| Crystal | Space group | Method | Imaginary permittivity ε″ at 633 nm |
|---|---|---|---|
| Ti₃Au₃ZnGa₂ | Amm2 | ML-r2SCAN | 23.2 |
| Ba₆Sr₃In₅Ag₆Au₂ | Pm | ML-r2SCAN | 13.7 |
| CaRh₂Zn₂B | P4/mmm | ML-r2SCAN | 13.7 |
| Hf3Re2 | Fm-3m | ML-r2SCAN | 21.5 |